(010) ReSiAs surface (No. 61)
functional: ML-r2SCAN
surface energy: 1.7 J/m2

Ca3Al2In3As7 (R-3m)
functional: ML-HSE06
estimated band gap: 0.9 eV

GePS (No. 52), T = 300 K
functional: ML-r²SCAN+rVV10
isotopically pure lattice thermal conductivity: 8 W/(m K)

NaCl (Pm-3m), (211) surface
functional: ML-r²SCAN+rVV10
ionization potential: 6.7 eV